Estimates from a network trained on simulations for materials that may not exist.

Pt(111) on Ta2C(0001) (anti-CdI2 structure) | ML-r2SCAN+rVV10 (remark: this method failed a lab check) | work of separation: 6.1 J/m²
orthorhombic perovskite-type SrHfO$_3$(001) with a RuAl(110) overlayer | ML-r2SCAN+rVV10 (remark: this method failed a lab check) | work of separation: 1.6 J/m²